Machine-learning estimates, not calculations

monoclinic HfO2, Sn on Hf's site next to interstitial Ni | estimated HSE06 | binding energy (Fermi level at the conduction band's bottom): 0.08 eV
4H-SiC, As_Si-Zn_C complex | ML-estimated HSE06 | pair binding energy at total charge +1: 0.86 eV
wurtzite AlN (space group P63mc), Te on N's site next to interstitial vanadium (V, which isn't a vacancy) | ML-estimated HSE06 (remark: shallow levels aren't counted) | (0/−) thermodynamic transition level above the valence band edge: 5.46 eV